Estimates for ideal, clean interfaces

Compound  Functional  Remark  Work of separation [J/m²]
PtAl(110) (P213)/Pd(111) (Fm-3m) junction  estimated r²SCAN+rVV10  -  3.8
Ru2Si(001) (Pnma)/As2Te3(100) (C2/m) junction  estimated r²SCAN+rVV10  this method failed a lab check: work of separation  1.6
Pm-3m PaIr3(111) on Pm-3m FeNi3(111)  estimated r²SCAN+rVV10  -  4.3
Bi2GeTe4(0001) (R-3m)/WO3(001) (P4/nmm) junction  estimated r²SCAN+rVV10  -  0.2
In2Si2O7(010) (C2/m)/ScVO4(101) (I41/amd) junction  estimated r²SCAN+rVV10  -  1.4
Ag2F(01-11) (P-3m1)/CuInTe2(110) (I-42d) junction  estimated r²SCAN+rVV10  this method failed a lab check: work of separation  0.9
KPrS2(10-14) (R-3m)/SmSF(001) (P4/nmm) junction  estimated r²SCAN+rVV10  -  0.6
LuIr2(111) (Fd-3m)/LaPt2(111) (Fd-3m) junction  estimated r²SCAN+rVV10  -  4.6